Values estimated by a neural network for possibly hypothetical materials (not calculations).

amorphous As68Ta32 oxynitride with 28% N was studied in an ML model of a learned potential, where its ρ equals 5.26 g/cm3.

amorphous Si75Ta19Ti6 oxynitride with 22% N was studied in an ML model of a learned potential, where its ρ equals 3.50 g/cm3.

Within an ML model of a learned potential, amorphous Mg92Ta8 oxynitride with 26% N is found to have a ρ of 3.58 g/cm3.

Se0.64Ti0.25S0.11 glass was studied in an ML model of a learned potential, where its ρ equals 4.15 g/cm3.

Within an ML model of a learned potential, Se0.71S0.14As0.13Si0.02 glass is found to have a ρ of 3.78 g/cm3.

Te0.38As0.23Se0.17Sb0.12W0.1 glass was studied in an ML model of a learned potential, where its ρ equals 5.31 g/cm3.

Within an ML model of a learned potential, amorphous Al56Sb44 oxide is found to have a ρ of 3.91 g/cm3.

Within an ML model of a learned potential, Y0.67Si0.28Sr0.05O1.62 glass is found to have a ρ of 4.48 g/cm3.

Within an ML model of a learned potential, amorphous Mg49As30Al15Sc6 oxide is found to have a ρ of 3.41 g/cm3.

Ti0.8Si0.11La0.09Ox glass was studied in an ML model of a learned potential, where its ρ equals 4.37 g/cm3.

Te0.61Se0.21Ga0.18 glass was studied in an ML model of a learned potential, where its ρ equals 5.31 g/cm3.

silicon magnesium oxynitride glass (Si0.75Mg0.25O1.187N0.375) was studied in an ML model of a learned potential, where its ρ equals 2.60 g/cm3.

Within an ML model of a learned potential, amorphous Si36Al34Sc23Mg7 oxynitride with 35% N is found to have a ρ of 3.07 g/cm3.

Within an ML model of a learned potential, amorphous Y56Si44 oxynitride with 5% N is found to have a ρ of 4.10 g/cm3.

Within an ML model of a learned potential, Si0.47La0.35Ta0.18O1.91 glass is found to have a ρ of 4.86 g/cm3.

Within an ML model of a learned potential, strontium silicon oxynitride glass (Sr0.54Si0.46O0.973N0.324) is found to have a ρ of 3.80 g/cm3.

silicon aluminum oxynitride glass (Si0.89Al0.11O1.415N0.354) was studied in an ML model of a learned potential, where its ρ equals 2.45 g/cm3.

Within an ML model of a learned potential, S0.76Ge0.18Ga0.06 glass is found to have a ρ of 2.39 g/cm3.

Within an ML model of a learned potential, silicon tantalum oxynitride glass (Si0.59Ta0.41O1.196N0.673) is found to have a ρ of 4.86 g/cm3.

Si0.46Sr0.42Sc0.12O1.52 glass was studied in an ML model of a learned potential, where its ρ equals 3.53 g/cm3.

Within an ML model of a learned potential, silicon yttrium oxynitride glass (Si0.9Y0.1O0.975N0.65) is found to have a ρ of 2.91 g/cm3.

Se0.42Ge0.27Te0.23Si0.08 glass was studied in an ML model of a learned potential, where its ρ equals 4.35 g/cm3.

Within an ML model of a learned potential, Te0.5S0.32As0.09Ge0.09 glass is found to have a ρ of 4.51 g/cm3.

amorphous Si55Y23La22 oxynitride with 36% N was studied in an ML model of a learned potential, where its ρ equals 4.34 g/cm3.

silicon magnesium oxynitride glass (Si0.76Mg0.24O0.917N0.562) was studied in an ML model of a learned potential, where its ρ equals 2.70 g/cm3.

Within an ML model of a learned potential, silicon scandium oxynitride glass (Si0.79Sc0.21O1.153N0.494) is found to have a ρ of 2.77 g/cm3.

Within an ML model of a learned potential, amorphous Ge58Al32Sc6Ti4 oxynitride with 35% N is found to have a ρ of 3.73 g/cm3.

Se0.44As0.39Ge0.17 glass was studied in an ML model of a learned potential, where its ρ equals 4.29 g/cm3.

Se0.47Sb0.24Si0.17S0.12 glass was studied in an ML model of a learned potential, where its ρ equals 3.95 g/cm3.

amorphous Ge17Sb25Se28Te30 was studied in an ML model of a learned potential, where its ρ equals 5.31 g/cm3.

amorphous As74Ti21Y5 oxynitride with 29% N was studied in an ML model of a learned potential, where its ρ equals 4.22 g/cm3.

amorphous Sc78Si22 oxide was studied in an ML model of a learned potential, where its ρ equals 3.54 g/cm3.